Estimates for ideal, clean interfaces

compound, theory, remark, work of separation [J/m²]
rutile-structured GeO₂(101) with an Al₃Sc(111) overlayer, ML-predicted r2SCAN+rVV10, this method failed a lab check: a work of adhesion's change between two substrates, 3.14
rhombohedral Ni₃C(10-14) deposited on cubic ScS(100), ML-predicted r2SCAN+rVV10, -, 2.83
fcc Pt(111) deposited on orthorhombic Rb₂PtS₂(001), ML-predicted r2SCAN+rVV10, this method failed a lab check: work of separation, 0.74
fcc Pd(110) deposited on trigonal ZrTe₂(0001), ML-predicted r2SCAN+rVV10, -, 1.64
tetragonal CoPt(001) deposited on orthorhombic LaRh(001), ML-predicted r2SCAN+rVV10, -, 3.46
cubic V₃Sb(100) deposited on cubic NaBr(100), ML-predicted r2SCAN+rVV10, this method failed a lab check: work of separation, 0.57
cubic MgAl₂O₄(110) deposited on hexagonal CaIn₂P₂(10-10), ML-predicted r2SCAN+rVV10, -, 0.69
cubic Ir(110) deposited on orthorhombic CsPbBr₃(010), ML-predicted r2SCAN+rVV10, this method failed a lab check: work of separation, 1.72
cubic TbHg(100) deposited on CsCl-type PrHg(100), ML-predicted r2SCAN+rVV10, -, 2.89
orthorhombic GdAlO₃(100) deposited on monoclinic ScTaO₄(110), ML-predicted r2SCAN+rVV10, -, 2
R-3m B13C2(01-12) on Fm-3m Ag(100), ML-predicted r2SCAN+rVV10, -, 2.26
F-43m CdS(100) on P4/nmm AgLaOS(001), ML-predicted r2SCAN+rVV10, -, 1.37
hexagonal MnAs(10-10) deposited on cubic CoAl₂O₄(100), ML-predicted r2SCAN+rVV10, this method failed a lab check: work of separation, 1.57
bcc Li(100) deposited on cubic LaRh₂(100), ML-predicted r2SCAN+rVV10, -, 2.07
hexagonal Y₅Ge₃(10-10) deposited on trigonal Ta₂C(0001), ML-predicted r2SCAN+rVV10, -, 3.7
Si₂N₂O(110) with a Mg(0001) overlayer, ML-predicted r2SCAN+rVV10, this method failed its lab check, 1.61
cubic MgPd(110) deposited on orthorhombic Te₂SO₇(010), ML-predicted r2SCAN+rVV10, this method failed a lab check: work of separation, 0.56
Fm-3m Co2FeAl(111) on P-6m2 WN(10-12), ML-predicted r2SCAN+rVV10, -, 5.27
cubic LaH₂(111) deposited on β-W(111), ML-predicted r2SCAN+rVV10, -, 3.17
orthorhombic Bi₂SiO₅(110) deposited on tetragonal SrHCl(001), ML-predicted r2SCAN+rVV10, -, 0.25
hexagonal LaCu₂(0001) deposited on bcc W(100), ML-predicted r2SCAN+rVV10, -, 4.33
I41/a BaWO4(001) on I-42m Cu2WS4(001), ML-predicted r2SCAN+rVV10, -, 0.37
Ce(001) on Ta3N5(011) (pseudobrookite structure), ML-predicted r2SCAN+rVV10, this method failed its lab check, 2.95
trigonal CaMg₂As₂(0001) deposited on tetragonal Cs₂HgO₂(101), ML-predicted r2SCAN+rVV10, -, 0.8